Output of a DFT surrogate for possibly hypothetical materials (not simulated directly):

According to ML-r2SCAN+rVV10, NaGeNbO5 in Pna2_1, no. 33 has an elastic shear modulus of 46.5 GPa.
At the ML-r2SCAN level, Y3MgP4 in Cmmm, no. 65 shows an elastic shear modulus of 45.9 GPa.
At the ML-r2SCAN+rVV10 level, Sb2AsTe in P-3m1, no. 164 shows an elastic shear modulus of 21.4 GPa.
At the ML-r2SCAN level, K5Sb3TeBr3F16 in C2, no. 5 shows an elastic shear modulus of 6.5 GPa.
At the ML-r2SCAN level, Lu2Hf6CoNi3C4 in Cmcm, no. 63 shows an elastic shear modulus of 92 GPa.
According to ML-r2SCAN+rVV10, Mg2HfZr4TiN8 in C2/m has an elastic shear modulus of 179 GPa.
At the ML-r2SCAN level, YSc2Cu4Ge2Si2 in Immm, no. 71 shows an elastic shear modulus of 83 GPa.
According to ML-r2SCAN+rVV10, ZrO3 in Cmcm, no. 63 has an elastic shear modulus of 54 GPa.